Estimated by a model fitted to DFT

Compound & Theory & Work of separation [J/m²] \\
\hline
film of Ti8C5(01-12) (R-3m) on ErSb(100) (Fm-3m) & surrogate r2SCAN+rVV10 & 2.28 \\
film of SbI3(01-12) (R-3) on AgYTe2(101) (P-421m) & surrogate r2SCAN+rVV10 & 0.75 \\